formula & method & remark & work of separation W_sep [J/m^2] \\
\hline
hexagonal ZrB2(0001)/orthorhombic Hf3AlN(010) & ML-r2SCAN+rVV10 & this method failed a lab check & 6.45 \\
P63/mcm Ti5Si3(10-10) on P63/mmc Ru(0001) & ML-r2SCAN+rVV10 & this method failed a lab check & 5.41 \\
Pm-3m CoGa(110) on P-6c2 BaTiSi3O9(0001) & ML-r2SCAN+rVV10 & this method failed a lab check & 1.37 \\
cubic YMg(100)/rhombohedral RbTmO2(10-14), lattice match 3 & ML-r2SCAN+rVV10 & this method failed a lab check & 1.01 \\
I4/mcm Nb5Ge3(110) on R-3c InF3(01-12), fit 3 & ML-r2SCAN+rVV10 & this method failed a lab check & 2.22 \\
cubic NbC(100)/tetragonal WSi2(001) & ML-r2SCAN+rVV10 & this method failed a lab check & 2.50 \\
bcc Na(100)/α-Ta(110) & ML-r2SCAN+rVV10 & this method failed a lab check & 1.28 \\
cubic RbBr(100)/scheelite-type HfGeO4(001) & ML-r2SCAN+rVV10 & this method failed a lab check & 0.35 \\